Estimated by a model fitted to DFT

Within ML-HSE06, Li on Al's site next to interstitial O in α-Al2O3 (remark: shallow levels aren't counted) is found to have a transition level above valence band (0/-1) of 1.73 eV.
The P_Si-Pd_Si complex in 4H-SiC was studied in ML-estimated HSE06 (remark: shallow levels aren't counted), where its +1/0 level relative to the VBM equals 0.72 eV.
Cl on O's site next to a vacancy of La in hexagonal La2O3 was studied in estimated HSE06, where its binding energy (positive if they attract) (between neutral defects) equals 5.76 eV.
The first-neighbour pair formed by Y on the Mo sublattice and one Re atom in place of a host Mo atom in 2H-MoS2 was studied in surrogate HSE06, where its reaction energy gain for Re_Mo(+1) + Y_Mo(-2) → Re_Mo–Y_Mo(-1) equals 0.97 eV.